Task: estimate the ML-r2SCAN+rVV10 result for Ni71N5H24 glass (mass density 2.195 g cm⁻³) (remark: a learned potential made the glass).
Answer: Young's modulus 136 GPa

Q: What does ML-r2SCAN+rVV10 give for amorphous La63Ni25P12 oxide (remark: a learned potential made the glass)?
A: The Young's modulus is 76 GPa.

Q: What does ML-r2SCAN+rVV10 give for Hf23Sb7Te14Se56 glass (remark: a learned potential made the glass)?
A: The Young's modulus is 32.4 GPa.

Q: What does ML-r2SCAN+rVV10 give for Si54B35H11 glass (at.%, mass density 2.066 g cm⁻³) (remark: a learned potential made the glass)?
A: The Young's modulus is 108 GPa.

Task: estimate the ML-r2SCAN+rVV10 result for amorphous B35Si48N17 at 2.343 g/cm³ (remark: a learned potential made the glass).
Answer: Young's modulus 148 GPa

Task: estimate the ML-r2SCAN+rVV10 result for Si17C68N8H7 glass (at.%, mass density 2.419 g cm⁻³) (remark: a learned potential made the glass).
Answer: Young's modulus 221 GPa

Q: What does ML-DFT (r2SCAN) give for amorphous Co63P20Ti17 (remark: a learned potential made the glass; the modulus is about 15% above a fully relaxed glass's)?
A: The Young's modulus is 171 GPa.

Task: estimate the ML-DFT (r2SCAN) result for non-crystalline Zn49Ni41Si10 (remark: a learned potential made the glass; the modulus is about 15% above a fully relaxed glass's).
Answer: Young's modulus 100 GPa

Task: estimate the ML-r2SCAN+rVV10 result for Ge22As28Se50 glass (remark: a learned potential made the glass).
Answer: Young's modulus 19.6 GPa

Task: estimate the ML-r2SCAN+rVV10 result for amorphous Si47Al44P9 oxide (remark: a learned potential made the glass).
Answer: Young's modulus 81 GPa

Q: What does ML-DFT (r2SCAN) give for non-crystalline Co54Ca8B38 (remark: a learned potential made the glass; the modulus is about 15% above a fully relaxed glass's)?
A: The Young's modulus is 170 GPa.

Q: What does ML-DFT (r2SCAN) give for non-crystalline Zr72Ge19Si9 (remark: a learned potential made the glass; the modulus is about 15% above a fully relaxed glass's)?
A: The Young's modulus is 109 GPa.

Task: estimate the ML-r2SCAN+rVV10 result for amorphous Zr81Al19 oxynitride with 48% N (remark: a learned potential made the glass).
Answer: Young's modulus 152 GPa

Q: What does ML-r2SCAN+rVV10 give for Si0.52La0.34Ca0.14O1.25N0.293 glass (remark: a learned potential made the glass)?
A: The Young's modulus is 87 GPa.

Q: What does ML-r2SCAN+rVV10 give for (La2O3)0.493(SiO2)0.418(HfO2)0.09 glass (remark: a learned potential made the glass)?
A: The Young's modulus is 81 GPa.

Q: What does ML-r2SCAN+rVV10 give for Sb62Te11Se9S18 glass (remark: a learned potential made the glass)?
A: The Young's modulus is 25.4 GPa.

Task: estimate the ML-r2SCAN+rVV10 result for (Al2O3)0.589(La2O3)0.28(SrO)0.131 glass (remark: a learned potential made the glass).
Answer: Young's modulus 98 GPa

Q: What does ML-r2SCAN+rVV10 give for Si9C67O7H17 glass (mass density 2.711 g cm⁻³) (remark: a learned potential made the glass)?
A: The Young's modulus is 323 GPa.

Q: What does ML-DFT (r2SCAN) give for non-crystalline Ti59W4B37 (remark: a learned potential made the glass; the modulus is about 15% above a fully relaxed glass's)?
A: The Young's modulus is 188 GPa.

Task: estimate the ML-r2SCAN+rVV10 result for (In2O3)0.242(SnO2)0.435(ZnO)0.323 glass (remark: a learned potential made the glass).
Answer: Young's modulus 113 GPa

Task: estimate the ML-DFT (r2SCAN) result for non-crystalline Zr41Nb34Ni16Si9 (remark: a learned potential made the glass; the modulus is about 15% above a fully relaxed glass's).
Answer: Young's modulus 99 GPa

Q: What does ML-DFT (r2SCAN) give for non-crystalline Fe69Co18Ni13 (remark: a learned potential made the glass; the modulus is about 15% above a fully relaxed glass's)?
A: The Young's modulus is 152 GPa.

Task: estimate the ML-r2SCAN+rVV10 result for (ZrO2)0.56(SiO2)0.275(Y2O3)0.099(TiO2)0.066 glass (remark: a learned potential made the glass).
Answer: Young's modulus 113 GPa

Q: What does ML-DFT (r2SCAN) give for amorphous Mo51Al32Ti8Zr9 (remark: a learned potential made the glass; the modulus is about 15% above a fully relaxed glass's)?
A: The Young's modulus is 147 GPa.

Task: estimate the ML-r2SCAN+rVV10 result for (SnO2)0.49(ZnO)0.34(MgO)0.17 glass (remark: a learned potential made the glass).
Answer: Young's modulus 121 GPa

Q: What does ML-r2SCAN+rVV10 give for Zr31Si16H53 glass (mass density 1.573 g cm⁻³) (remark: a learned potential made the glass)?
A: The Young's modulus is 76 GPa.

Q: What does ML-r2SCAN+rVV10 give for Si0.84Nb0.16O0.64N0.96 glass (remark: a learned potential made the glass)?
A: The Young's modulus is 165 GPa.

Task: estimate the ML-r2SCAN+rVV10 result for (Al2O3)0.42(La2O3)0.37(Y2O3)0.11(Lu2O3)0.1 glass (remark: a learned potential made the glass).
Answer: Young's modulus 98 GPa

Q: What does ML-r2SCAN+rVV10 give for amorphous Zr26In34Ba40 (remark: a learned potential made the glass)?
A: The Young's modulus is 27.5 GPa.

Q: What does ML-r2SCAN+rVV10 give for amorphous Ta55Co45 oxide (remark: a learned potential made the glass)?
A: The Young's modulus is 94 GPa.

Q: What does ML-r2SCAN+rVV10 give for Si0.74Ta0.26O0.852N0.852 glass (remark: a learned potential made the glass)?
A: The Young's modulus is 143 GPa.

Task: estimate the ML-r2SCAN+rVV10 result for Si22C53N25 glass (at.%, mass density 3.070 g cm⁻³) (remark: a learned potential made the glass).
Answer: Young's modulus 350 GPa